ML estimates for possibly hypothetical materials.

With ML-r²SCAN+rVV10 with HSE06 band edges, we obtain for orthorhombic Al2TiO5 (010) on a tetragonal SnO2 (110) substrate, fit 2 a valence band lineup (film measured from the substrate) of 0.0 eV.

Calculations on orthorhombic Ba3P4 (010) on a cubic YPtSb (110) substrate, fit 3 with ML-r²SCAN+rVV10 with HSE06 band edges yield a valence band lineup (film measured from the substrate) of -1.0 eV.

Calculations on cubic CdSe (110) on a cubic Cu3TaTe4 (110) substrate with ML-r²SCAN+rVV10 with HSE06 band edges yield a valence band lineup (film measured from the substrate) of -0.9 eV.

With ML-r²SCAN+rVV10 with HSE06 band edges, we obtain for Fm-3m ScN(100) on R-3c TeO3(11-20) a valence band lineup (film measured from the substrate) of 2.9 eV.

With ML-r²SCAN+rVV10 with HSE06 band edges, we obtain for rhombohedral GaF3 (01-12) on a cubic AlSb (111)B substrate a valence band lineup (film measured from the substrate) of -6.2 eV.

With ML-r²SCAN+rVV10 with HSE06 band edges, we obtain for rhombohedral AlF3 (01-12) on a BAlZnO4 (11-20) (R3m) substrate a valence band lineup (film measured from the substrate) of -3.3 eV.

Calculations on tetragonal AlInAs2 (112) [zincblende (110)] on a monoclinic Cu2SnS3 (010) substrate with ML-r²SCAN+rVV10 with HSE06 band edges yield a valence band lineup (film measured from the substrate) of -0.2 eV.

With ML-r²SCAN+rVV10 with HSE06 band edges, we obtain for rhombohedral LaAlO3 (01-12) on a rhombohedral Ba2BiSbO6 (01-12) substrate a valence band lineup (film measured from the substrate) of -1.1 eV.

With ML-r²SCAN+rVV10 with HSE06 band edges, we obtain for tetragonal Sr4As2O (101) on a tetragonal YVO4 (100) substrate a valence band lineup (film measured from the substrate) of 3.8 eV.

Calculations on orthorhombic Ta3N5 (001) on a hexagonal WSe2 (0001) substrate with ML-r²SCAN+rVV10 with HSE06 band edges yield a valence band lineup (film measured from the substrate) of 0.1 eV.

Calculations on I41/a CaMoO4(112) on R-3m Bi2Te2S(0001) with ML-r²SCAN+rVV10 with HSE06 band edges yield a valence band lineup (film measured from the substrate) of -3.1 eV.

Calculations on orthorhombic SrY2O4 (001) on a cubic YN (100) substrate with ML-r²SCAN+rVV10 with HSE06 band edges yield a valence band lineup (film measured from the substrate) of -2.5 eV.